compound  space group  method  result
CoAl(110) on InTaO4(−111) (wolframite structure)  -  ML-r2SCAN+rVV10 with HSE06 band edges  electron injection barrier 1.78 eV
BaSrMo4O12  R-3m  ML-r2SCAN  modulus of rigidity (G) 59 GPa